Formula; Symmetry; Functional; Vacuum work function [eV]
In₇Ge₃(112) surface; I-4m2, tetragonal; ML-DFT-PBEsol; 4.1